Estimates, from a fitted model

For each compound: ML-estimated enthalpy of formation [eV/at.]; ML-estimated volume per atom [Å³ per atom]; ML-estimated Debye characteristic temperature [K]; ML-estimated shear modulus [GPa]; ML-estimated coefficient of thermal conductivity [W/(m K)]
Pr2O2(CH2): -1.99, 13.22, 330, 37.8, 2.1
Gd5Sn3: -0.81, 28.9, 220, 36.2, 1.7
ZnSb2: -0.12, 29.6, 230, 23.9, 4.0
VCoI7: -0.39, 36.1, 110, 6.6, 0.71
Cs3Fe3Re2O10: -1.80, 17.73, 240, 22.0, 1.9
GaH4Li: -0.14, 11.98, 290, 7.5, 3.4
MgInS2Cl: -1.35, 21.9, 260, 21.1, 1.8
Cs2NaTbBr6: -2.17, 36.3, 150, 8.9, 0.50